Surrogate-model predictions

compound; space group; system; method; result
wurtzite GaN; -; complex of a Be_Ga substitution and Se in place of one N atom; estimated HSE06; energy gain upon Be_Ga(-1) + Se_N(+1) → Be_Ga–Se_N(0) 1.24 eV
monoclinic ZrO2; -; Sn on the Zr site next to an extra, interstitial K atom; ML-HSE06; binding energy for all-neutral constituents 1.19 eV
Ga2O3; C2/m; +2 state of Cr on interstitial sites, β-phase; estimated HSE06; long-range migration barrier 0.82 eV
c-Si; -; interstitial vanadium atom next to substitutional carbon; ML-predicted DFT-HSE06; pair binding energy (positive if bound) for (C_Si-vanadium_i)^{0} formed from C_Si^{0} + vanadium_i^{0} 0.26 eV